Estimates for ideal, clean interfaces

film of Nb₂B₃(010) (Cmcm) on CrGeTe₃(0001) (R3̄) by estimated r²SCAN+rVV10 (remark: this method failed a lab check: work of separation) → ideal work of separation 2.01 J/m^2
film of HfGe₂(001) (Cmcm) on LaSeF(101̄0) (P6₃/mmc) by estimated r²SCAN+rVV10 (remark: this method failed a lab check: work of separation) → ideal work of separation 0.68 J/m^2
Cmcm YGe(010) on Pnma Sr2Sn(100) by estimated r²SCAN+rVV10 (remark: this method failed a lab check: work of separation) → ideal work of separation 0.9 J/m^2
Pnma MoGe2(101) on P6/mmm HfB2(11-20) by estimated r²SCAN+rVV10 → ideal work of separation 4.07 J/m^2
film of MnPt(110) (P4/mmm) on KLaTe₂(011̄2) (R3̄m) by estimated r²SCAN+rVV10 (remark: this method failed a lab check: work of separation) → ideal work of separation 1.28 J/m^2
film of NdCd(110) (Pm3̄m) on FeRh(111) (Pm3̄m) by estimated r²SCAN+rVV10 → ideal work of separation 3.02 J/m^2
Pm-3m CoGa(110) on Fm-3m PbS(100) by estimated r²SCAN+rVV10 (remark: this method failed a lab check: work of separation) → ideal work of separation 1.22 J/m^2
film of Ga₄GeO₈(201̄) (C2/m) on SnSe(010) (Cmcm) by estimated r²SCAN+rVV10 → ideal work of separation 0.41 J/m^2
film of HfB₂(101̄1) (P6/mmm) on TbZn(110) (Pm3̄m) by estimated r²SCAN+rVV10 → ideal work of separation 2.95 J/m^2
Mg(0001)/Mo-terminated Mo₃Si(110) interface by estimated r²SCAN+rVV10 (remark: this method has passed no lab check, and failed one on pairs that react) → ideal work of separation 2.62 J/m^2
CuAu(101)/ZnF₂(100) interface by estimated r²SCAN+rVV10 (remark: this method has passed no lab check, and failed one on pairs that react) → ideal work of separation 0.43 J/m^2
film of In(110) (I4/mmm) on Zr₅Si₃(101̄0) (P6₃/mcm) by estimated r²SCAN+rVV10 → ideal work of separation 2.72 J/m^2